Machine-learning estimates, not calculations

Formula & Symmetry & System & Functional & Remark & Result \\
\hline
4H-SiC & P63mc & Mg_C-O_i complex & estimated HSE06 & shallow levels aren't counted & +3/+2 level, VBM-referenced 0.01 eV \\
HfO2 & - & mobile interstitial Cr [+2], monoclinic & estimated r2SCAN & - & kinetic barrier to long-range diffusion 2.82 eV \\